Learned estimates of DFT results for materials that may not exist (not simulated directly):

Calculations on LiNi2Y5 in I4/mcm, #140 with ML-r²SCAN yield a log moment slope with log volume of 1.89. With ML-r²SCAN, we obtain for Cu2MnSi5 in Fmm2, #42 a log moment slope with log volume of 4.43. With ML-r²SCAN+U, we obtain for Ba4Mn3ZrSe12 in R-3m a log moment slope with log volume of 0.46. Calculations on MoNiFe2V2O12 in Cc, #9 with ML-r²SCAN+U yield a log moment slope with log volume of 0.06.